Estimates, from a fitted model

# ML-estimated bandgap [eV]; ML-estimated Young's modulus E [GPa]; ML-estimated coefficient of thermal expansion [10⁻⁶/K]; ML-estimated highest phonon frequency [cm⁻¹]; ML-estimated thermal conductivity [W/(m K)]
Si0.72Ge0.28 = 1.03, 150, 3.5, 502, 52
CsK(PS4)2 = 2.99, 18, 28, 633, 0.95
Sn0.8Ge0.2S [Pnma] = 1.26, 48, 14, 312, 0.96
TbInSe3 = 1.45, 56, 11, 220, 0.90
Rb6MnTl3P3S10 = 2.36, 23, 25, 532, 0.53
K3GeSe3 = 2.54, 26, 27, 266, 0.92
Na0.95Rb0.05Br = 6.92, 27, 42, 149, 1.94
SrIrC5Cl3O13 = 2.24, 31, 20, 1777, 2.18
CsZr0.6W1.4O6 = 3.49, 100, 10, 986, 1.54
Eu0.8Ba0.2O = 1.20, 130, 15, 277, 1.84
YAg0.4Li0.6ZrO4 = 4.24, 170, 10, 784, 1.52
Hg4Sb0.3P1.7Br3 = 1.88, 29, 25, 372, 0.455
Cs2Ba2.4Ca0.6P4O14 = 6.59, 54, 19, 1149, 1.11
In1.25Ga0.75HgSe4 = 1.66, 47, 9, 251, 1.01
Pt(HgSe2)2 = 1.05, 43, 15, 232, 0.79
Ba3Bi2SeO9 = 2.58, 90, 16, 750, 1.02
PrIn3O6 = 3.11, 160, 9, 634, 4.65
BaO2Se4 [P21/m] = 2.35, 30, 20, 593, 0.97
AsOI = 2.54, 30, 25, 645, 2.01
In0.21Ga0.79N = 2.59, 240, 4.3, 712, 31.7
Zr0.15Ag2Se0.85 = 0.57, 44, 19, 220, 0.290
H2Te0.36Ti5.64O13 = 3.14, 150, 10, 1649, 2.46
Al0.6144B0.0256In0.13Ga0.23P = 2.27, 120, 4.6, 516, 9.5
Cu1.9Ag0.1WS4 = 2.12, 40, 12, 465, 4.23